Within an ML model of a dielectric-dependent hybrid with spin–orbit coupling, the KNbO3/LaLu0.75Y0.25O3 heterojunction, pseudomorphic on BaSnO3(001) (remark: this method failed a lab check) is found to have a valence band offset of the first layer with respect to the second layer of 0.0 eV.
Within an ML model of a dielectric-dependent hybrid with spin–orbit coupling, the β-(Al0.375Ga0.625)2O3/β-(In0.125Sc0.875)2O3 heterojunction, pseudomorphic on β-Ga2O3(010) (remark: this method failed a lab check) is found to have a valence band offset of the first layer with respect to the second layer of 0.0 eV.
Within an ML model of a dielectric-dependent hybrid with spin–orbit coupling, the NaTaO3/NaSbO3 heterojunction, pseudomorphic on K0.5Ag0.5TaO3(001) (remark: this method failed a lab check) is found to have a valence band offset of the first layer with respect to the second layer of 0.4 eV.
Within an ML model of a dielectric-dependent hybrid with spin–orbit coupling, PbZrO3/Sr0.5Pb0.5HfO3 on LaYO3(001) (remark: this method failed a lab check) is found to have a valence band offset of the first layer with respect to the second layer of 0.1 eV.
NaNbO3/K0.5Na0.5TaO3 on NaSbO3(001) was studied in an ML model of a dielectric-dependent hybrid with spin–orbit coupling (remark: this method failed a lab check), where its valence band offset of the first layer with respect to the second layer equals 0.1 eV.
β-Al0.75In0.25GaO3/β-Al1.25In0.5Ga0.25O3 on β-In2O3(010) was studied in an ML model of a dielectric-dependent hybrid with spin–orbit coupling (remark: this method failed a lab check), where its valence band offset of the first layer with respect to the second layer equals 0.2 eV.
the PbHf0.5Ge0.5O3/SrZr0.5Sn0.5O3 heterojunction, pseudomorphic on BaSnO3(001) was studied in an ML model of a dielectric-dependent hybrid with spin–orbit coupling (remark: this method failed a lab check), where its valence band offset of the first layer with respect to the second layer equals 1.2 eV.
Within an ML model of a dielectric-dependent hybrid with spin–orbit coupling, the KTaO3/Sr0.5Ca0.5HfO3 heterojunction, pseudomorphic on LaAl0.25Sc0.75O3(001) (remark: this method failed a lab check) is found to have a valence band offset of the first layer with respect to the second layer of 0.3 eV.
the KTa0.75Sb0.25O3/Ba0.5Sr0.5Zr0.75Sn0.25O3 heterojunction, pseudomorphic on PrScO3(001) was studied in an ML model of a dielectric-dependent hybrid with spin–orbit coupling (remark: this method failed a lab check), where its valence band offset of the first layer with respect to the second layer equals 0.2 eV.
the K0.5Ag0.5NbO3/NaSbO3 heterojunction, pseudomorphic on NdGaO3(001) was studied in an ML model of a dielectric-dependent hybrid with spin–orbit coupling (remark: this method failed a lab check), where its valence band offset of the first layer with respect to the second layer equals 1.5 eV.
the KNbO3/K0.5Na0.5Ta0.75Nb0.25O3 heterojunction, pseudomorphic on Ba0.5Pb0.5TiO3(001) was studied in an ML model of a dielectric-dependent hybrid with spin–orbit coupling (remark: this method failed a lab check), where its valence band offset of the first layer with respect to the second layer equals 0.1 eV.
the β-Al0.5In0.25Ga1.25O3/β-(Al0.375Ga0.625)2O3 heterojunction, pseudomorphic on β-Al0.75In0.5Ga0.75O3(010) was studied in an ML model of a dielectric-dependent hybrid with spin–orbit coupling (remark: this method failed a lab check), where its valence band offset of the first layer with respect to the second layer equals 0.1 eV.
the Ca0.5Pb0.5SnO3/PbHf0.25Ti0.75O3 heterojunction, pseudomorphic on PbSnO3(001) was studied in an ML model of a dielectric-dependent hybrid with spin–orbit coupling (remark: this method failed a lab check), where its valence band offset of the first layer with respect to the second layer equals -0.3 eV.
the BiAl0.5Sc0.5O3/Sr0.5Pb0.5Hf0.5Ti0.5O3 heterojunction, pseudomorphic on Ba0.5Pb0.5TiO3(001) was studied in an ML model of a dielectric-dependent hybrid with spin–orbit coupling (remark: this method failed a lab check), where its valence band offset of the first layer with respect to the second layer equals -0.3 eV.
Within an ML model of a dielectric-dependent hybrid with spin–orbit coupling, the K0.5Ag0.5Ta0.5Nb0.5O3/SrHfTe3 heterojunction, pseudomorphic on SrZr0.5Sn0.5O3(001) (remark: this method failed a lab check) is found to have a valence band offset of the first layer with respect to the second layer of -0.1 eV.
the SrZr0.5Sn0.5O3/Ca0.5Pb0.5SnO3 heterojunction, pseudomorphic on SrTiO3(001) was studied in an ML model of a dielectric-dependent hybrid with spin–orbit coupling (remark: this method failed a lab check), where its valence band offset of the first layer with respect to the second layer equals -1.4 eV.
LaAl0.75Sc0.25O3/PbTi0.5Ge0.5O3 on KTaO3(001) was studied in an ML model of a dielectric-dependent hybrid with spin–orbit coupling (remark: this method failed a lab check), where its valence band offset of the first layer with respect to the second layer equals -1.0 eV.
Within an ML model of a dielectric-dependent hybrid with spin–orbit coupling, the SrGeO3/La0.5Bi0.5GaO3 heterojunction, pseudomorphic on SrZrO3(001) (remark: this method failed a lab check) is found to have a valence band offset of the first layer with respect to the second layer of -0.2 eV.
NaTaO3/La0.5Bi0.5Sc0.5In0.5O3 on Ba0.5Sr0.5Zr0.75Sn0.25O3(001) was studied in an ML model of a dielectric-dependent hybrid with spin–orbit coupling (remark: this method failed a lab check), where its valence band offset of the first layer with respect to the second layer equals -0.4 eV.
the K0.5Ag0.5NbO3/SrTiO3 heterojunction, pseudomorphic on BaSn0.25Ge0.75O3(001) was studied in an ML model of a dielectric-dependent hybrid with spin–orbit coupling (remark: this method failed a lab check), where its valence band offset of the first layer with respect to the second layer equals 0.1 eV.
Within an ML model of a dielectric-dependent hybrid with spin–orbit coupling, CaSnO3/K0.5Ag0.5Ta0.25Nb0.75O3 on LaScO3(001) (remark: this method failed a lab check) is found to have a valence band offset of the first layer with respect to the second layer of -1.0 eV.
Within an ML model of a dielectric-dependent hybrid with spin–orbit coupling, the Ba0.5Pb0.5HfO3/La0.5Y0.5ScO3 heterojunction, pseudomorphic on LaAl0.25Y0.75O3(001) (remark: this method failed a lab check) is found to have a valence band offset of the first layer with respect to the second layer of 0.3 eV.
Ba0.5Sr0.5Zr0.25Ge0.75O3/PbTiO3 on SrTiO3(001) was studied in an ML model of a dielectric-dependent hybrid with spin–orbit coupling (remark: this method failed a lab check), where its valence band offset of the first layer with respect to the second layer equals -1.2 eV.
NaNbO3/KTaO3 on CaTiO3(001) was studied in an ML model of a dielectric-dependent hybrid with spin–orbit coupling (remark: this method failed a lab check), where its valence band offset of the first layer with respect to the second layer equals 0.1 eV.
the PbHf0.25Ge0.75O3/K0.5Na0.5Ta0.5Sb0.5O3 heterojunction, pseudomorphic on LaAl0.5Ga0.5O3(001) was studied in an ML model of a dielectric-dependent hybrid with spin–orbit coupling (remark: this method failed a lab check), where its valence band offset of the first layer with respect to the second layer equals 1.5 eV.
Within an ML model of a dielectric-dependent hybrid with spin–orbit coupling, the β-(Al0.625Ga0.375)2O3/β-(Al0.75Ga0.25)2O3 heterojunction, pseudomorphic on β-Ga2O3(−201) (remark: this method failed a lab check) is found to have a valence band offset of the first layer with respect to the second layer of 0.1 eV.
Within an ML model of a dielectric-dependent hybrid with spin–orbit coupling, the La0.5Bi0.5Al0.75Sc0.25O3/Na0.5Ag0.5TaO3 heterojunction, pseudomorphic on KTa0.25Nb0.75O3(001) (remark: this method failed a lab check) is found to have a valence band offset of the first layer with respect to the second layer of -0.1 eV.
the β-Al0.5In0.25Ga1.25O3/β-Al1.25In0.5Ga0.25O3 heterojunction, pseudomorphic on β-Al0.25Ga1.75O3(−201) was studied in an ML model of a dielectric-dependent hybrid with spin–orbit coupling (remark: this method failed a lab check), where its valence band offset of the first layer with respect to the second layer equals 0.0 eV.
Within an ML model of a dielectric-dependent hybrid with spin–orbit coupling, the La0.5Y0.5ScO3/PbTiO3 heterojunction, pseudomorphic on LaScO3(001) (remark: this method failed a lab check) is found to have a valence band offset of the first layer with respect to the second layer of -1.1 eV.
Within an ML model of a dielectric-dependent hybrid with spin–orbit coupling, the SrTiO3/Ba0.5Ca0.5TiO3 heterojunction, pseudomorphic on NdScO3(001) (remark: this method failed a lab check) is found to have a valence band offset of the first layer with respect to the second layer of 0.1 eV.
the BiScO3/CaZrO3 heterojunction, pseudomorphic on SrZr0.5Sn0.5O3(001) was studied in an ML model of a dielectric-dependent hybrid with spin–orbit coupling (remark: this method failed a lab check), where its valence band offset of the first layer with respect to the second layer equals 1.1 eV.
the La0.5Y0.5Al0.5Sc0.5O3/BaZr0.5Sn0.5O3 heterojunction, pseudomorphic on SrTiO3(001) was studied in an ML model of a dielectric-dependent hybrid with spin–orbit coupling (remark: this method failed a lab check), where its valence band offset of the first layer with respect to the second layer equals 0.5 eV.